Estimates, from a fitted model

For each compound: ML-estimated Debye temperature [K]; ML-estimated mean atomic volume [Å³]; ML-estimated highest phonon frequency [meV]; ML-estimated incompressibility [gigapascals]
Nb0.78Mo0.22B2 (niobium molybdenum boride): 838 8.86 103 290
B4Ni4Sc: 618 9.48 93.3 220
Sr3Al2Ga3Sb3As4: 256 26.5 41.7 49
Ba2 Mg4 N8 Sr3 W1: 365 16.54 91.4 80
LaFeSi3 (lanthanum iron silicide): 444 17.17 52.5 110
Nd2 O12 Si3 Zn3: 442 12.71 123 110
Ba0.89Ge0.6P11.4Ir4: 404 16.51 61.6 160
Fe1 Ge1 H6: 405 8.52 260 30
Y2Te3 (yttrium telluride): 207 33.5 22.1 39
Re3Ge6.92Ga0.08: 425 15.46 34.6 180
YC6 (yttrium carbide): 546 10.10 208 140
Ag1 Pb1 S6 Sb3: 185 24.1 39.5 31
TmAgSe2: 199 24.3 23.4 57
intermetallic InPd7: 263 15.25 25.8 170
Ce0.7Sm0.3: 138 33.9 19.6 24
LiVH3BP2O10: 547 9.61 304 61
NiSe0.9S0.1: 295 15.69 34.7 100
Nb7Mn3B8 (niobium manganese boride): 700 11.13 86.4 260
Ba0.52Li0.48SbO3: 418 13.22 97.8 110
intermetallic Co0.4V0.6: 448 12.39 42.9 210
intermetallic Zr6LuIn2: 261 23.1 27.5 90
Al0.03Ga0.97As (aluminum gallium arsenide): 343 22.7 39.8 74
Ag2 Ba1 O2 Se2 Ti1: 204 20.1 75.6 47
Co2 Eu1 Ge3 N6: 468 12.43 105 150
CeGe3Pd: 255 19.78 30.6 90
Co0.11Ru0.89O2 (cobalt ruthenium oxide): 542 10.33 91.8 260
LaIn2Ga2: 228 23.6 24.8 64
Nb0.8Sb0.2 (niobium antimonide): 323 18.37 31.2 170
Ti0.55Fe2.45 (space group Fd-3m): 447 12.53 42.9 160
Cs3RuBr6: 112 37.6 27.9 13
Cu1 Mn3 O4 P2 Sr2: 353 14.60 73.4 80
Ta3F (tantalum fluoride): 277 15.67 42.3 220